# Learned estimates of DFT results for possibly hypothetical materials

[ML-r²SCAN] (Mo,Tl)O_x-inserted amorphous SiO2/HfO2 (inserted cations: 50% Mo, 50% Tl) (remark: a learned potential made the glass; this method failed a lab check; the HfO2 is largely crystalline): threshold shift = -0.78 V
[ML-r²SCAN+U] Li3Cr(OH)6 (I-42m): hole mass = 18 m_e
[ML-r²SCAN with HSE06 band edges] Pt2Te3 on AlGaN2(000-1) (remark: this method failed a lab check): electron barrier = 3.2 eV
[ML-r²SCAN] tetragonal SnIr4Mg2Ge (P4/mmm): shear modulus = 82 GPa